Estimates, from a fitted model

# ML-estimated work function [electron-volts]; ML-estimated Debye θ [K]; ML-estimated volume per atom [Å³]; ML-estimated thermal conductivity [W/(m K)]; ML-estimated bulk modulus B [GPa]
Br4MoO [P-1]: 5.35, 130, 27.8, 1.06, 13
Zn0.91Cd0.09Se: 5.11, 260, 23.2, 5.5, 63
DyKO2: 3.07, 400, 16.14, 5.1, 90
hexagonal Zn1.4Sn0.6C2 [P63mc]: 4.56, 370, 14.47, 6.6, 90
Cu3S3Sc: 4.59, 320, 16.47, 1.46, 80
Ba12Nb6WO29: 3.39, 330, 16.79, 1.50, 80
PrB5.12Cu0.75: 3.20, 660, 10.51, 33.9, 160
La0.8Sr0.2CrO3: 4.17, 530, 11.87, 3.45, 180